Output of a DFT surrogate for known or invented materials.

- cubic LiF (100) on a rhombohedral RbNdS2 (0001) substrate: ML-r²SCAN+rVV10 with HSE06 band edges (remark: 4f levels left out) barrier height for holes going from LiF to RbNdS2 -6.8 eV
- Hf (0001)/cubic perovskite-structured KMgF3 (110) stack: ML-r²SCAN+rVV10 with HSE06 band edges n-type Schottky barrier height 2.6 eV
- Ba2Ca3Nb2FeNO11 (P3m1): ML-r²SCAN E_f -2.8 eV atom⁻¹
- F-43m InSb(110) on P4/mmm SrNb4O6(001): ML-r²SCAN+rVV10 (remark: this method failed a lab check) interfacial work of separation 0.7 J/m^2